At the ML-r²SCAN level, Ca<sub>5</sub>Sn<sub>6</sub>H<sub>2</sub>C<sub>5</sub> (space group P4mm) shows a predicted VBM–CBM gap of 0.00 eV.

At the ML model of a dielectric-dependent hybrid with spin–orbit coupling level, β-Al0.25In0.25Ga1.5O3/β-AlGaO3 on β-Sc0.25In0.25Ga1.5O3(−201) (remark: this method failed a lab check) shows a CBO (β-AlGaO<sub>3</sub> relative to β-Al<sub>0.25</sub>In<sub>0.25</sub>Ga<sub>1.5</sub>O<sub>3</sub>) of 0.66 eV.

According to ML-r2SCAN+U, N/O site exchange in VO(NO<sub>3</sub>)<sub>2</sub> (space group P4/ncc) (charge: 0) has a formation energy of a close antisite pair of 3.13 eV.

According to ML-r²SCAN, Ti<sub>2</sub>Ga<sub>2</sub>SbAsO<sub>12</sub> (space group P-1) (temp. 300 K) has a lattice thermal conductivity without isotope scattering of 9.9 W m⁻¹ K⁻¹.

According to ML-r2SCAN+rVV10, LaAsS (space group Pnma) has a predicted VBM–CBM gap of 0.08 eV.

At the ML-r2SCAN+rVV10 level, Sc<sub>4</sub>NS<sub>2</sub> (space group Cmmm) shows a shear modulus of 69 GPa.

At the ML-r2SCAN+rVV10 with HSE06 band edges level, Be(0001) on CaTiO3(001) (orthorhombic perovskite structure) shows a Schottky barrier Φ<sub>n</sub> of 0.15 eV.

According to ML-r2SCAN with HSE06's shift, amorphous Si21Ag14Se65 (remark: a learned potential made the glass; this method failed a lab check) has a predicted Tauc optical gap of 1.60 eV.

According to ML-r²SCAN, Tb<sub>3</sub>Y<sub>2</sub>Te<sub>6</sub> (space group C2/m) has a resistivity ρ at 300 K of 39.6 uOhm cm.

According to ML-HSE, HfTiO2S2 (space group P21) has a predicted VBM–CBM gap of 2.33 eV.

According to ML-r²SCAN, a neutral Zn-site vacancy in ZnPtSi (space group Pnma) (zinc chemical potential at its upper limit) has an E<sub>form</sub> of 0.73 eV.

At the ML-HSE level, C18H17N3 (space group P63cm) shows a predicted VBM–CBM gap of 3.64 eV.

At the ML-r2SCAN+rVV10 level, amorphous Si54Sb42P4 oxide (remark: a learned potential made the glass) shows a ΔE<sub>f</sub> of -2.28 eV/atom.

According to ML-r2SCAN with HSE06 band edges, P on As's site in Be2GeSiAs4 (space group I-4) (in the growth that favours it most) (remark: further charges may be stable) has a formation energy with the Fermi level at midgap of 0.13 eV.

According to ML-r2SCAN with HSE06's shift, amorphous Zn30Cu30Al27Zr13 oxide (remark: a learned potential made the glass; this method failed a lab check) has a predicted Tauc optical gap of 3.78 eV.

At the ML-HSE level, HfAs<sub>4</sub>Sn (space group F-43m) shows a predicted VBM–CBM gap of 0.00 eV.